Within ML-HSE06 hybrid DFT, LuNaAs2O7 [C2] is found to have a predicted smallest direct band-gap energy E_g,dir of 5.67 eV. Within ML-r²SCAN+rVV10, LaInSe [I4/mmm] is found to have a L* of 68.5. TbH2Cl [R-3m] (calculated at 300 K) was studied in ML-r²SCAN+rVV10, where its κ-weighted median phonon speed equals 2.46 km/s. Within ML-r2SCAN meta-GGA, RuLaBa2O6 [C2/m] (calculated at 300 K) is found to have a lattice thermal conductivity including grain-boundary scattering (100 nm grains) of 1.51 W m⁻¹ K⁻¹. Sr2Zn4AgRhO10 [P-1] was studied in ML-r2SCAN meta-GGA, where its C13 equals 69 GPa. Mg–Ta–Ti–O glass (14.3 at.% Mg, 14 at.% Ta, 7.5 at.% Ti and 64.2 at.% O) was studied in ML-r²SCAN with HSE06's shift (remark: a learned potential made the glass; this method failed a lab check), where its refractive index (633 nm) equals 2.038. Ru4Co3KO12 [P-1] was studied in ML-r2SCAN meta-GGA, where its max. atomic moment equals 2.24 Bohr magnetons. Within ML-r2SCAN meta-GGA, Y3Rh8Ag [R3m] is found to have a volumetric mass density of 9.7 g/cm^3. HgCdMg2Te4 [I-4] was studied in ML-r²SCAN+rVV10, where its average volume per atom equals 33.9 Å³/atom. Within ML-r2SCAN meta-GGA, BiGa3Pt4Y2 [P-4m2] (remark: probably metallic, and in good metals electrons carry most of the heat) is found to have a κ_min of 0.526 W m⁻¹ K⁻¹. Within ML-r²SCAN+U shifted to the HSE06 gap, LiVO5Al [Pnma] is found to have a real part of the refractive index for E ∥ c at 589 nm of 1.91. Fe5Co2Hf4 [P2/m] was studied in ML-r2SCAN meta-GGA, where its product of bulk resistivity and mean free path (ρ_0λ) along the optimal axis equals 12.5 ×10⁻¹⁶ Ω m². Within ML-r2SCAN meta-GGA, Y6AuP2Se3 [C2/m] is found to have a C44 of 60.0 GPa. Within ML-r²SCAN+rVV10, CdNi2Br6 [R-3m] is found to have a frequency of the highest phonon mode of 223 cm-1. Within ML-r²SCAN+rVV10 with HSE06 band edges, C2/c ZrMo2O8(001) with a Fm-3m CaS(100) overlayer is found to have a conduction band offset ΔE_c (positive if lower in ZrMo2O8) of 1.92 eV. Within ML-r2SCAN meta-GGA, NbGdNaLiO5 [P4/nmm] is found to have a largest phonon band gap of 31 cm-1.